Estimated by a model fitted to DFT

Crystal & Space group & Case & Method & Remark & Result \\
\hline
2H-MoS$_{2}$ & - & oxygen–zinc complex ($\mathrm{O_{S}}$–$\mathrm{Zn_{Mo}}$) & ML-hybrid DFT (HSE06) & - & complex binding energy (energy released on pairing) for $\mathrm{O_{S}}^{×}$ + $\mathrm{Zn_{Mo}}$′′′ ⇌ ($\mathrm{O_{S}}$–$\mathrm{Zn_{Mo}}$)′′′ 0.24 eV \\
hexagonal La$_{2}$O$_{3}$ & - & tin–fluorine complex ($\mathrm{Sn_{La}}$–$\mathrm{F_{i}}$) & ML-hybrid DFT (HSE06) & - & complex binding energy (energy released on pairing) for E$_{F}$ at the CBM 0 eV \\
YF3 & Pnma & Au migration by the interstitial mechanism, orthorhombic, charge +2 & estimated DFT (r2SCAN) & - & migration barrier 1.62 eV \\
α-quartz SiO2 & P3221 & Be on Si's site next to interstitial F & surrogate hybrid DFT (HSE06) & shallow levels aren't counted & ε(+1/0) − E$_{v}$ 0.74 eV \\
tetragonal SrTiO$_{3}$ & I4/mcm, no. 140 & lutetium–zinc complex ($\mathrm{Lu_{Ti}}$–$\mathrm{Zn_{Ti}}$) & ML-estimated hybrid DFT (HSE06) & - & complex binding energy (energy released on pairing) for E$_{F}$ at the CBM -0.18 eV \\
h-BN & - & hafnium–silicon complex ($\mathrm{Hf_{B}}$–$\mathrm{Si_{B}}$) & surrogate hybrid DFT (HSE06) & shallow levels aren't counted & ε(+1/0) − E$_{v}$ 2.89 eV \\
zinc blende ZnSe & - & yttrium interstitial migration, 1+ charge state & ML-DFT (r2SCAN) & - & migration barrier 1.17 eV \\
bixbyite In$_{2}$O$_{3}$ & - & iron–lutetium complex ($\mathrm{Fe_{In}}$–$\mathrm{Lu_{In}}$) & estimated hybrid DFT (HSE06) & - & complex binding energy (energy released on pairing) for neutral defects 0.05 eV \\
wurtzite AlN & - & substitutional antimony on the aluminum site adjacent to an interstitial vanadium atom & surrogate hybrid DFT (HSE06) & - & complex binding energy (energy released on pairing) for $\mathrm{Sb_{Al}}^{••}$ + $\mathrm{vanadium_{i}}^{•••}$ ⇌ ($\mathrm{Sb_{Al}}$–$\mathrm{vanadium_{i}}$)$^{•••••}$ -2.58 eV \\
zinc blende GaP & - & migration of the $\mathrm{La_{Ga}}$–$\mathrm{V_{Ga}}$ pair, 3- charge state & surrogate hybrid DFT (HSE06) & - & migration barrier 2.53 eV \\
monoclinic HfO$_{2}$ & - & silicon–chromium complex ($\mathrm{Si_{Hf}}$–$\mathrm{Cr_{i}}$) & ML-hybrid DFT (HSE06) & shallow levels aren't counted & ε(+3/+2) − E$_{v}$ 2.19 eV \\
zinc blende AlAs & F-43m, no. 216 & arsenic–nickel complex ($\mathrm{As_{i}}$–$\mathrm{Ni_{i}}$) & estimated hybrid DFT (HSE06) & shallow levels aren't counted & ε(0/−1) − E$_{v}$ 1.14 eV \\